According to ML-DFT-r2SCAN, the (112) face of W₂Ti₇Nb₂N₉ (tungsten titanium niobium nitride) (space group I4/mmm, #139) has a work function of 3.44 eV.